Estimates for ideal, clean interfaces

Compound, Theory, Remark, W_sep [J/m2]
hexagonal Zr(10-10) grown on hexagonal NbB2(0001), surrogate r2SCAN+rVV10, -, 7.3
R32 Ni3S2(10-11) on P63/mmc Ti2AlC(0001), surrogate r2SCAN+rVV10, -, 3.86
B27-TiB(001) grown on hexagonal LaSeF(0001), surrogate r2SCAN+rVV10, this method failed a lab check: work of separation, 1.26
trigonal CaCd2Sb2(0001) grown on chalcopyrite CaGeN2(110), surrogate r2SCAN+rVV10, -, 0.89
hexagonal C(0001) grown on cubic ScNiBi(100), surrogate r2SCAN+rVV10, this method failed a lab check: work of separation, 0.55
rhombohedral Ni3C(01-12) grown on AlB2-type YSi2(11-20), surrogate r2SCAN+rVV10, -, 3.74
cubic BAs(111)B grown on trigonal CuScS2(11-20), surrogate r2SCAN+rVV10, -, 1.37
ilmenite-type CaSnO3(0001) grown on orthorhombic Ca2SnO4(010), surrogate r2SCAN+rVV10, -, 1.41
hexagonal Ru(10-11) grown on orthorhombic HfSi(210), surrogate r2SCAN+rVV10, -, 5.09
P63/mmc AuSn(10-10) on I-42d CdSiAs2(110), surrogate r2SCAN+rVV10, this method failed a lab check: work of separation, 1.25
hexagonal Hf(0001) grown on orthorhombic Cu2GeTe3(121), surrogate r2SCAN+rVV10, -, 2.63
monoclinic Co2Al9(001) grown on tetragonal PdHg(111), surrogate r2SCAN+rVV10, -, 3.19
hcp Lu(10-11) grown on tetragonal Hf2Ge(101), surrogate r2SCAN+rVV10, -, 2.97
hexagonal Ti(0001) grown on C40 TaGe2(0001), surrogate r2SCAN+rVV10, -, 4.87
CaCu5-type ThIr5(11-21) grown on tetragonal Ni3P(101), surrogate r2SCAN+rVV10, -, 4.18
monoclinic Co2Al9(101) grown on hexagonal MoTe2(0001), surrogate r2SCAN+rVV10, this method failed a lab check: work of separation, 0.96
Cmc21 Si2N2O(110) on Pnma YScO3(110), surrogate r2SCAN+rVV10, -, 2.43
PbFCl-type BaHCl(001) grown on hexagonal CdS(11-20), surrogate r2SCAN+rVV10, -, 0.3
B2 VTc(100) grown on SnSe(111) [Cmcm], surrogate r2SCAN+rVV10, this method failed a lab check: work of separation, 3.17
tetragonal Pd4S(100) grown on monoclinic HfS3(001), surrogate r2SCAN+rVV10, this method failed a lab check: work of separation, 1.08
CuZn(110) on an OsB2(110) substrate, surrogate r2SCAN+rVV10, "this method has passed no lab check, and failed one on pairs that react", 3.02
monoclinic Ta6S(100) grown on B2 TiRe(110), surrogate r2SCAN+rVV10, -, 4.45
WC-type MoP(0001) grown on cubic CaO(100), surrogate r2SCAN+rVV10, this method failed a lab check: work of separation, 1.25
Fm-3m BaSe(100) on Fm-3m Cs2PbCl6(100), surrogate r2SCAN+rVV10, -, 0.17